film of Ni(001) on C-terminated W2C(110) (ζ-Fe2N type)
functional: ML-r2SCAN+rVV10
remark: this method failed a lab check
work of separation: 3.90 J/m²

ZrGa2 contact on β-Ga2O3(001)
functional: ML-r²SCAN
interface energy: 0.07 J/m²

Mn3Ge4O10(OH)2 homobilayer
functional: ML-r2SCAN+rVV10
remark: this method failed a lab check
work of separation: 0.395 J/m²

tetragonal Sc2TiZnC in P4/mmm, #123, (1 0 3) surface
functional: ML-r²SCAN
surface energy: 1.97 J/m²

NdZn(100) (Pm-3m)/InGaAs2(100) (P-4m2) [zincblende (110)], lattice match 2
functional: ML-r2SCAN+rVV10
remark: this method failed a lab check
work of separation: 2.12 J/m²

HoMg(100) (Pm-3m)/CdSe(10-10) (P6_3mc)
functional: ML-r2SCAN+rVV10
remark: this method failed a lab check
work of separation: 2.08 J/m²

amorphous Ba63Hf37 oxide
functional: ML-r2SCAN+rVV10
remark: a learned potential made the glass
density: 6.54 g/cm³

a-Ge6Se38Sn56
functional: ML-r2SCAN with HSE06's shift
remark: a learned potential made the glass; this method failed a lab check
predicted Tauc gap: 0.34 eV